Estimates from a network trained on simulations for known or invented materials (not first-principles results)

## Cu2SbAsO6F2 in P-1
ML-r2SCAN meta-GGA results
estimated electronic band gap: 1.34 eV

## SrGaBO4 in I-4
ML-r2SCAN meta-GGA results
estimated electronic band gap: 4.80 eV

## Co3VSe4 in R3m
ML-TASK results
estimated electronic band gap: 0.54 eV

## NaCu2Sn4O12 in P63/mmc
ML-r2SCAN meta-GGA results
estimated electronic band gap: 0.00 eV